Surrogate-model predictions

According to ML-estimated r²SCAN+rVV10, W(110) [Pm$\bar{3}$n] deposited on InOF(101) [Fddd] (remark: this method failed a lab check: work of separation) has a work of separation per unit area of 2.59 J m⁻².

According to ML-estimated r²SCAN+rVV10, Ta$_{2}$B(101) [I4/mcm] deposited on Ti$_{2}$O(0001) [P$\bar{3}$m1] has a work of separation per unit area of 4.67 J m⁻².